A fitted model's guesses for possibly hypothetical materials (not calculations):

Ni5SrSi3 in Cmcm; ML-r2SCAN meta-GGA; Young's modulus E 174 GPa